Estimated by a model fitted to DFT

surrogate r2SCAN+rVV10 gives cubic Co(100) grown on cubic Bi<sub>12</sub>SiO<sub>20</sub>(110) (remark: this method failed a lab check: work of separation) a work of separation of 1.5 J/m².
surrogate r2SCAN+rVV10 gives cubic MgAu(111) grown on hexagonal Tc(10-10) a work of separation of 2.88 J/m².
surrogate r2SCAN+rVV10 gives P4/mmm CuAu(110) on R32 Ni3Se2(10-11) a work of separation of 1.61 J/m².
surrogate r2SCAN+rVV10 predicts that cubic Ti<sub>3</sub>AlN(110) grown on cubic Ba<sub>2</sub>MgWO<sub>6</sub>(111) (remark: this method failed a lab check: work of separation) has a work of separation of 2.32 J/m².
surrogate r2SCAN+rVV10 gives cubic YH<sub>2</sub>(110) grown on cubic TiIr<sub>3</sub>(100) a work of separation of 2.86 J/m².
surrogate r2SCAN+rVV10 predicts that Fd-3m La2Zr2O7(110) on P-3m1 Li2CeP2(10-11) has a work of separation of 0.79 J/m².
surrogate r2SCAN+rVV10 predicts that orthorhombic BaTiO<sub>3</sub>(100) grown on cubic TlBr(110) has a work of separation of 0.6 J/m².
surrogate r2SCAN+rVV10 predicts that rhombohedral ScBO<sub>3</sub>(10-11) grown on monoclinic SrBiO<sub>3</sub>(10-1) has a work of separation of 1.02 J/m².
surrogate r2SCAN+rVV10 predicts that cubic Fe(110) grown on orthorhombic Pd<sub>7</sub>Se<sub>4</sub>(100) has a work of separation of 2.97 J/m².
surrogate r2SCAN+rVV10 predicts that cubic Ag(111) grown on orthorhombic Sr<sub>3</sub>P<sub>4</sub>(010) (remark: this method failed a lab check: work of separation) has a work of separation of 0.99 J/m².
surrogate r2SCAN+rVV10 predicts that R-3c CaCO3(10-11) on C2/m MnPS3(001) has a work of separation of 0.24 J/m².
surrogate r2SCAN+rVV10 gives F-43m ZnS(100) on Pna21 CdP2(100) a work of separation of 1.02 J/m².
surrogate r2SCAN+rVV10 predicts that tetragonal NbIr(110) grown on cubic Pt(100) has a work of separation of 6.78 J/m².
surrogate r2SCAN+rVV10 predicts that hexagonal NdGa<sub>2</sub>(10-12) grown on tetragonal CuInSe<sub>2</sub>(110) (remark: this method failed a lab check: work of separation) has a work of separation of 1.69 J/m².
surrogate r2SCAN+rVV10 gives cubic LuIr<sub>2</sub>(100) grown on cubic ScS(100) a work of separation of 2.51 J/m².
surrogate r2SCAN+rVV10 predicts that hexagonal Be(0001) grown on TiSi<sub>2</sub>(111) (Fddd) has a work of separation of 1.95 J/m².